These calculated values have been blurred a little, so none is exact

TiO2, P atom at an interstitial site in the +5 charge state, rutile | approximate r2SCAN (remark: In r2SCAN a form with the displaced host atom further from the guest, or the host further rearranged, lies up to 0.5 eV below the lowest compact form) | migration enthalpy (along [0 0 1]) 0.37 eV
rutile GeO2, interstitially diffusing Ru carrying total charge +2 | approximate r2SCAN | energy barrier for diffusion (excluding formation) (along [1 0 0]) 2.83 eV
Ge [Fd-3m], interstitial Pd [0], diamond-cubic | approximate HSE06 | rate-limiting migration barrier (in all three dimensions) 0.05 eV
SnO2 [P42/mnm], Pd interstitial carrying total charge +2, rutile | approximate r2SCAN | kinetic barrier to long-range diffusion (along [0 0 1]) 0.48 eV
MgO [Fm-3m], Br atom at an interstitial site, q = +1, rock-salt | approximate HSE06 (remark: The lowest form's or the saddle's largest moves, in the smaller cell and then in HSE06, add up to over 0.8 Å, so HSE06's value is less sure) | migration energy (in all three dimensions) 2.38 eV
CdTe, Fe(i), q = +1, zinc-blende, unpaired electrons: 3 | approximate r2SCAN (remark: The search reached its limit of time before it had tried every likely hop, so a lower path is likelier than usual) | migration enthalpy (in all three dimensions) 0.22 eV
Ga2O3 [C2/m], vacancy-mediated F diffusion, β-phase, on O's site, paired with a vacancy of O, charge +3 | approximate r2SCAN (remark: The guest and the vacancy have formal charges of one sign, so they may repel, and be kept together only by the definition) | kinetic barrier to long-range diffusion (along [0 1 0]) 2.05 eV
Y2O3 [Ia-3], In migration by the vacancy mechanism, bixbyite, on Y's site, paired with a vacancy of Y, charge -3 | approximate r2SCAN | migration energy (in all three dimensions) 1.91 eV